Within ML-r2SCAN with HSE06 band edges, Mg$_{\mathrm{Zn}}$ in ordered ZnS$_{0.125}$Se$_{0.875}$ (F$\bar{4}$3m) (growth conditions giving the lowest defect formation energy) (remark: further charges may be stable) is found to have a formation energy (E$_{F}$ = E$_{g}$/2) of 0.09 eV.

Within ML-r2SCAN+rVV10, Pb(111) [Fm$\bar{3}$m] deposited on Si$_{3}$Ge(210) [P$\bar{4}$m2] [diamond structure (310)] (remark: this method failed a lab check) is found to have a work of separation of 1.30 J/m².

Within ML-r2SCAN, CrRh$_{6}$Zn (P4/mmm) is found to have a predicted VBM–CBM gap of 0.00 eV.

Ra$_{3}$Re$_{2}$SeCl$_{12}$ (C2/c) was studied in ML-r2SCAN+U, where its formation enthalpy equals -1.85 eV/atom.

Within ML-r2SCAN, CaLaFePO$_{6}$ (P2$_{1}$) is found to have a bulk modulus of 147 GPa.

Within ML-r2SCAN, BaSiN$_{2}$ (C2/c) is found to have an electron effective mass of 0.82 mₑ.

the interface between Mo$_{2}$B and GaSb(110) was studied in ML-r2SCAN with HSE06 band edges (remark: this method failed a lab check), where its barrier height Φ$_{Bn}$ equals 0.24 eV.

Within an ML model of the study of adsorption in HSE06 (starting from r2SCAN's structures), the (2$\bar{1}$3) face of Co$_{2}$Mn$_{3}$O$_{8}$ (P$\bar{1}$) is found to have an E$_{ads}$ of OH (HSE06) of 0.81 eV.